Estimates, from a fitted model

# ML-estimated thermal conductivity [W m⁻¹ K⁻¹]; ML-estimated polycrystalline Young's modulus [gigapascals]; ML-estimated energy of formation [eV/atom]; ML-estimated linear thermal expansion coefficient [10⁻⁶/K]
Ce2BiSb3 = 4.0 84 -0.93 15
PtCl2N8 = 3.5 18.1 0.37 29
CoSbSe0.15S0.85 = 5.4 186 -0.42 10
LiPrSi = 2.7 94 -0.61 13
SrFCaSbS3 = 1.0 56 -2.02 17
Pd2WSe6 = 4.5 36.9 -0.35 14
Tl3AsTe3 = 0.37 15.4 -0.22 24
AgAs2 = 4.0 63 0.01 15